# Estimates from a network trained on simulations (not calculations)

| compound | space group | case | method | remark | result |
|---|---|---|---|---|---|
| monoclinic AgSbS2 | No. 13 | silver-on-sulfur antisite | ML-HSE | further charges may be stable | transition level above valence band (0/-1) 1.1 eV |
| a-Mg–Al–In–Ti–O (28.1 at.% Mg, 8.2 at.% Al, 7.7 at.% In, 1.4 at.% Ti and 54.6 at.% O) | - | - | ML-HSE | a learned potential made the glass | estimated gap with tail states 4.1 eV |
| interface of KNb0.5Ta0.5O3 with SrZrO3 grown on BaSnO3(001) | - | - | an ML model of a dielectric-dependent hybrid + spin-orbit coupling | this method failed a lab check | electron barrier from the first layer into the second 2.3 eV |
| MgCN2 | I-42d | - | ML-r²SCAN | - | bulk modulus 75 GPa |